Surrogate-model predictions for materials that may not exist.

When RbNiInCl6 (space group P312) is calculated with ML-r²SCAN+U+rVV10 shifted to the HSE06 gap, the optical absorption coefficient for vertical transitions at a wavelength of 589 nm is 0.0 per μm. When Na2VHO2 (space group C2/m) is calculated with ML-r²SCAN+U shifted to the HSE06 gap, the E_onset (direct absorption, α = 10/μm) is 3.72 eV. We ran ML-r2SCAN on Cs2Tl3NiF13 (space group Pmmn) and found that its normalized volume derivative of the magnetic moment, (V/M)(dM/dV) is -0.07. When Ge5H4ClN3O2 (space group Pnma) is calculated with ML-r²SCAN with spin–orbit coupling, the valence-band spin-splitting strength αv is 0.0000 eV Å.